Machine-learning estimates, not calculations

wurtzite ZnO, nearest-neighbour configuration of Zn at an interstitial site and the Ni_i defect / ML-HSE06 / binding energy for Ni_i(+2) + Zn_i(+2) → Ni_i–Zn_i(+4): -1.63 eV
zinc-blende GaAs, F_As-V_Ga pair / ML-estimated HSE06 / Fermi-level-dependent binding energy at the valence band's top: 1.89 eV
rutile TiO2, substitutional Ag on the Ti site and substitutional La on the Ti site side by side / surrogate HSE06 / complex binding energy for total charge +1: 0.54 eV
sapphire (Al2O3), Na at an Al site paired with a Cu interstitial / surrogate HSE06 / binding energy (attraction positive) for Na_Al(-1) + Cu_i(+2) → Na_Al–Cu_i(+1): 2.18 eV
polar orthorhombic HfO2, Cu on Hf's site next to Ta on Hf's site / surrogate HSE06 / binding energy (positive if they attract) (Fermi level at mid-gap): 0.86 eV
β-Ga2O3, C-on-Ga substitution as a nearest neighbour of a vacant Ga site / surrogate HSE06 / complex binding energy, C_Ga(+1) + v_Ga(-3) → C_Ga–v_Ga(-2): 2.02 eV
alpha-quartz SiO2 in P3221, Li_i-Na_i pair / surrogate HSE06 / binding energy (positive if they attract) (Li_i(+1) + Na_i(+1) → Li_i–Na_i(+2)): -1.1 eV
4H-SiC, N on Si's site next to O on C's site / ML-predicted HSE06 / neutral-state association energy: 3.01 eV